Estimates for ideal, clean interfaces

Task: estimate the ML-estimated r2SCAN+rVV10 result for AuI(001) [P42/ncm]/SrTiO3(100) [Pm-3m].
Answer: work of separation 0.34 J/m2

Task: estimate the ML-estimated r2SCAN+rVV10 result for PrMg(110) [Pm-3m]/Co2B(211) [I4/mcm].
Answer: work of separation 3.24 J/m2

Q: What does ML-estimated r2SCAN+rVV10 give for a Bi(0001)/YB-terminated YB2(11−21) stack (remark: this method has passed no lab check, and failed one on pairs that react)?
A: The work of separation is 0.98 J/m2.

Task: estimate the ML-estimated r2SCAN+rVV10 result for Pm-3m MgAu(110) on P6/mmm ThNi2(10-11).
Answer: work of separation 2.16 J/m2

Q: What does ML-estimated r2SCAN+rVV10 give for PdCoO2(01-12) [R-3m]/CdAs2(100) [I4122] (remark: this method failed a lab check: work of separation)?
A: The work of separation is 0.98 J/m2.

Task: estimate the ML-estimated r2SCAN+rVV10 result for P-6m2 WN(10-10) on Pm-3m VIr3(100).
Answer: work of separation 3.5 J/m2

Q: What does ML-estimated r2SCAN+rVV10 give for CoGe(100) [C2/m]/SnWO4(010) [Pnna] (remark: this method failed a lab check: work of separation)?
A: The work of separation is 1.08 J/m2.

Task: estimate the ML-estimated r2SCAN+rVV10 result for Ba2ZnO3(001) [C2/c]/NaYS2(10-14) [R-3m].
Answer: work of separation 0.79 J/m2

Q: What does ML-estimated r2SCAN+rVV10 give for R3m BaTiO3(11-20) on P4/nmm Bi2OS2(001)?
A: The work of separation is 0.53 J/m2.

Task: estimate the ML-estimated r2SCAN+rVV10 result for Ag3Sn(001) [Pmmn]/Pd3S(111) [Cmcm].
Answer: work of separation 2.44 J/m2

Task: estimate the ML-estimated r2SCAN+rVV10 result for Fm-3m Au(110) on Fddd Sc2S3(001) (remark: this method failed a lab check: work of separation).
Answer: work of separation 1.11 J/m2

Q: What does ML-estimated r2SCAN+rVV10 give for Pm-3m NdZn(110) on Pm-3m HoTl(100)?
A: The work of separation is 2.34 J/m2.

Q: What does ML-estimated r2SCAN+rVV10 give for InGaAs2(001) [P-4m2] [zincblende (100)]/CuGaO2(01-12) [R-3m]?
A: The work of separation is 0.83 J/m2.

Q: What does ML-estimated r2SCAN+rVV10 give for MnIr(101) [P4/mmm]/NbAu2(10-10) [P6/mmm]?
A: The work of separation is 4.51 J/m2.

Q: What does ML-estimated r2SCAN+rVV10 give for CaSnO3(0001) [R-3]/K3As(0001) [P63/mmc]?
A: The work of separation is 1.28 J/m2.

Q: What does ML-estimated r2SCAN+rVV10 give for Ga2Te5(121) [I4/m]/BaZrN2(001) [P4/nmm]?
A: The work of separation is 0.7 J/m2.

Task: estimate the ML-estimated r2SCAN+rVV10 result for Ni3Se2(10-11) [R32]/BaO2(001) [I4/mmm] (remark: this method failed a lab check: work of separation).
Answer: work of separation 0.43 J/m2

Task: estimate the ML-estimated r2SCAN+rVV10 result for Mg2Sn(110) [Fm-3m]/AgTcO4(112) [I41/a].
Answer: work of separation 1.72 J/m2

Q: What does ML-estimated r2SCAN+rVV10 give for I41/amd Mo2N(001) on I4/mcm Zr2Si(001)?
A: The work of separation is 4.12 J/m2.

Task: estimate the ML-estimated r2SCAN+rVV10 result for RbSmSe2(10-14) [R-3m]/SrMg2Sb2(0001) [P-3m1].
Answer: work of separation 0.66 J/m2

Q: What does ML-estimated r2SCAN+rVV10 give for Im-3m Fe(100) on R-3m Bi(01-15)?
A: The work of separation is 1.96 J/m2.

Q: What does ML-estimated r2SCAN+rVV10 give for Mo(110) on InTaO4(−111) (wolframite structure) (remark: this method failed a lab check: a work of adhesion's change between two substrates)?
A: The work of separation is 2.04 J/m2.

Task: estimate the ML-estimated r2SCAN+rVV10 result for TaMoN(001) [P4/nmm]/Cs2P3(001) [Fmmm] (remark: this method failed a lab check: work of separation).
Answer: work of separation 0.32 J/m2

Task: estimate the ML-estimated r2SCAN+rVV10 result for Im-3m W(100) on R-3m BaGeF6(10-10) (remark: this method failed a lab check: work of separation).
Answer: work of separation 1.03 J/m2

Q: What does ML-estimated r2SCAN+rVV10 give for Al(110) [Fm-3m]/Te2O5(100) [P21] (remark: this method failed a lab check: work of separation)?
A: The work of separation is 3.31 J/m2.

Task: estimate the ML-estimated r2SCAN+rVV10 result for P63/mmc PdTe(10-11) on I4/mmm Mn2Au(001).
Answer: work of separation 2.42 J/m2

Task: estimate the ML-estimated r2SCAN+rVV10 result for V2Se9(110) [C2/c]/PdSe2(001) [Pbca].
Answer: work of separation 0.24 J/m2

Task: estimate the ML-estimated r2SCAN+rVV10 result for Cmcm TiSi2(010) on C2/m Sb2AsS2(20-1) (remark: this method failed a lab check: work of separation).
Answer: work of separation 1.44 J/m2

Q: What does ML-estimated r2SCAN+rVV10 give for ZnTe(100) [F-43m]/LaOS(201) [Cmce]?
A: The work of separation is 0.66 J/m2.

Task: estimate the ML-estimated r2SCAN+rVV10 result for P42/nmc HfO2(101) on C2/c ZnSiO3(110).
Answer: work of separation 1.5 J/m2

Task: estimate the ML-estimated r2SCAN+rVV10 result for Fm-3m NbC(100) on Pn-3m Ag2O(100) (remark: this method failed a lab check: work of separation).
Answer: work of separation 2.48 J/m2

Task: estimate the ML-estimated r2SCAN+rVV10 result for Nd2O2Te(103) [I4/mmm]/LiZnN(110) [F-43m].
Answer: work of separation 0.98 J/m2